Surrogate-model predictions

HfZrO₄ (space group Pc), (v_Zr + Ge_Hf) complex, atomically ordered alloy by estimated HSE06 => binding energy Eb (energy released on pairing) for (Ge_Hf–v_Zr)′′′′ formed from Ge_Hf× + v_Zr′′′′ 0.69 eV
α-Al₂O₃ (space group R-3c), (v_Al + Cd_Al) complex by estimated HSE06 => binding energy Eb (energy released on pairing) for (Cd_Al–v_Al)′′′′ formed from Cd_Al′ + v_Al′′′ -0.94 eV
zinc-blende AlAs, (P_Al + Nb_Al) complex by ML-HSE06 => binding energy Eb (energy released on pairing) for (Nb_Al–P_Al)× formed from Nb_Al× + P_Al× 0.47 eV
c-BN, (Liᵢ + C_B) complex by ML-HSE06 => binding energy Eb (energy released on pairing) for EF at midgap -0.67 eV
m-HfO₂, (K_Hf + Fe_Hf) complex by estimated HSE06 => binding energy Eb (energy released on pairing) for (Fe_Hf–K_Hf)• formed from Fe_Hf× + K_Hf• 0.96 eV
zinc-blende GaP (space group F-43m), Mg on Ga's site next to a vacancy of P by estimated HSE06 => binding energy Eb (energy released on pairing) for (Mg_Ga–v_P)′′ formed from Mg_Ga′ + v_P′ 0.18 eV
2H-MoS₂ (space group P6₃/mmc), (Sn_Mo + In_Mo) complex by surrogate HSE06 => binding energy Eb (energy released on pairing) for (In_Mo–Sn_Mo)′′′ formed from In_Mo′′ + Sn_Mo′ -0.57 eV
2H-AlN, (Cᵢ + In_Al) complex by ML-predicted HSE06 => binding energy Eb (energy released on pairing) for (In_Al–Cᵢ)′′ formed from In_Al× + Cᵢ′′ 0.27 eV